Estimates, from a fitted model

Columns: ML-estimated volume per atom [Å³/atom]; ML-estimated enthalpy of formation [eV/atom]
BC2LiN4 = 11.24, -0.38
PtCs2S15 = 27.2, -0.37
CdRb2P2O7 = 14.77, -2.4
FeSeO3 = 12.93, -1.2
FeCe2Ba4O12Sb = 15.09, -3.0
HAuSe2 = 19.86, -0.01
Mo2H2O3F4 (Fdd2, no. 43) = 11.42, -2.0
Sc8Cs2Te13 = 32.2, -1.4
PdCd2Rb10Br18 = 36.6, -1.6
RuAl3O7 = 9.45, -2.7
ScGePb = 21.8, -0.55
CuVMnCl4 (Cmcm, no. 63) = 20.9, -1.3
CSBr2O = 24.4, -0.38
DyP3H6O6 = 12.06, -1.7
ordered In0.25Ga0.75BO3 (R32, no. 155) = 9.32, -2.4
SnCu4Mn2Ge2S6 = 18.71, -0.48
RuCs4O4 = 24.4, -1.5
CoH5C2O4Cl = 10.51, -0.9
Nb2.85Pt0.15Sn = 18.42, -0.24
Ti8Te3 (C2/m, no. 12) = 18.41, -0.54
Zn3ZrCs4F14 = 17.58, -3.2
BiSnTaO6 = 13.37, -2.2
Rb3AuO2 = 25.4, -1.2
Hg3TbBrAs3O13Cl = 15.74, -1.4